# Neural-network predictions for materials that may not exist

Within ML-RPBE, the (10-11) surface plane of Mn2Fe3Ge (space group #194) is found to have a DFT (RPBE) adsorption energy for N* of -0.82 eV.

LiGdP2Se7 (space group #5) was studied in ML-r2SCAN+rVV10, where its effective mass of electrons equals 0.70 m0.